Estimated by a model fitted to DFT

At the ML-estimated r²SCAN+rVV10 level, Rh2S3(100) on an YCuO2(11-22) substrate shows a W_sep of 1.54 J/m².

At the ML-estimated r²SCAN+rVV10 level, HgIn(01-12) on a HoTl(110) substrate shows a W_sep of 1.59 J/m².

According to ML-estimated r²SCAN+rVV10, TiIr3(111) on a Mg(0001) substrate has a W_sep of 3.19 J/m².

At the ML-estimated r²SCAN+rVV10 level, YbHg(110) on a ThOS(001) substrate (remark: this method failed a lab check: work of separation) shows a W_sep of 1.14 J/m².

At the ML-estimated r²SCAN+rVV10 level, AcH2(111) on a Rb2PbCl6(110) substrate (remark: this method failed a lab check: work of separation) shows a W_sep of 2.7 J/m².

According to ML-estimated r²SCAN+rVV10, Ag2F(01-11) on a Ti2InN(0001) substrate has a W_sep of 4.02 J/m².

At the ML-estimated r²SCAN+rVV10 level, MgPd(110) on a CdF2(110) substrate (remark: this method failed a lab check: work of separation) shows a W_sep of 1.82 J/m².

According to ML-estimated r²SCAN+rVV10, DyH2(110) on a SrTl(110) substrate has a W_sep of 1.01 J/m².

At the ML-estimated r²SCAN+rVV10 level, Zr5Ge3(0001) on a CdBr2(0001) [4H polytype] substrate (remark: this method failed a lab check: work of separation) shows a W_sep of 0.98 J/m².

At the ML-estimated r²SCAN+rVV10 level, Ni2B(101) on a Ta2Se(001) substrate shows a W_sep of 1.3 J/m².

At the ML-estimated r²SCAN+rVV10 level, a Co(0001)/rock salt-type KCl(001) stack (remark: this method failed a lab check: a work of adhesion's change between two substrates) shows a W_sep of 0.46 J/m².

At the ML-estimated r²SCAN+rVV10 level, HoHg(100) on a V6Si5(010) substrate shows a W_sep of 3.36 J/m².

At the ML-estimated r²SCAN+rVV10 level, TaB(001) on a Re(10-11) substrate shows a W_sep of 5.77 J/m².

At the ML-estimated r²SCAN+rVV10 level, RuO2(110) on a cubic GeTe(110) substrate (remark: this method failed a lab check: work of separation) shows a W_sep of 1.16 J/m².

At the ML-estimated r²SCAN+rVV10 level, TaN(10-10) (P-6m2) on an Y3Ge5(001) substrate shows a W_sep of 1.35 J/m².

According to ML-estimated r²SCAN+rVV10, Pb2O3(100) on an Ag2SO4(011) substrate has a W_sep of 1.24 J/m².

According to ML-estimated r²SCAN+rVV10, Pd3B(010) on a Ti3Ge(101) substrate has a W_sep of 3.94 J/m².

At the ML-estimated r²SCAN+rVV10 level, TaC(100) on a Bi2TeO5(100) substrate (remark: this method failed a lab check: work of separation) shows a W_sep of 1.09 J/m².

According to ML-estimated r²SCAN+rVV10, TiO2(100) (P42/mnm) on a SiO2(001) (I-42d) substrate has a W_sep of 1.72 J/m².

According to ML-estimated r²SCAN+rVV10, KZnF3(100) on a rhombohedral CuAlO2(01-12) substrate has a W_sep of 1.56 J/m².

According to ML-estimated r²SCAN+rVV10, CoPt(100) on a Pt(110) substrate has a W_sep of 4.53 J/m².

According to ML-estimated r²SCAN+rVV10, Pt3Ge(101) on a Nb2O5(100) substrate (remark: this method failed a lab check: work of separation) has a W_sep of 1.03 J/m².

According to ML-estimated r²SCAN+rVV10, Si(110) on a Sr3BiN(110) substrate has a W_sep of 1.5 J/m².

At the ML-estimated r²SCAN+rVV10 level, YPd3(111) on a NiAl(110) substrate shows a W_sep of 3.16 J/m².